Estimates for ideal, clean interfaces

| Formula | Functional | Remark | Work of separation [J/m²] |
|---|---|---|---|
| orthorhombic HfTe5(021) covered by cubic Cu15Si4(110) | ML-r2SCAN+rVV10 | - | 1.3 |
| cubic LaRu2(110) covered by tetragonal Zr3Te(100) | ML-r2SCAN+rVV10 | - | 3.6 |
| orthorhombic BaCO3(100) covered by hexagonal La10Si8O3(10-10) | ML-r2SCAN+rVV10 | this method failed a lab check: work of separation | 0.9 |
| TiAl(101)/PbO(001) | ML-r2SCAN+rVV10 | this method failed a lab check: a work of adhesion's change between two substrates | 0.6 |
| orthorhombic BaCu2S2(001) covered by trigonal CaMg2Bi2(0001) | ML-r2SCAN+rVV10 | - | 1.3 |
| orthorhombic ScAlN2(110) [wurtzite (10-10)] covered by tetragonal Ba2Nb5O9(001) | ML-r2SCAN+rVV10 | this method failed a lab check: work of separation | 1.6 |
| trigonal Si3N4(10-10) covered by hexagonal ZrTe(10-10) | ML-r2SCAN+rVV10 | this method failed a lab check: work of separation | 0.8 |
| P63/mmc CuS(0001) on P-3m1 ZrSe2(0001) | ML-r2SCAN+rVV10 | this method failed a lab check: work of separation | 0.9 |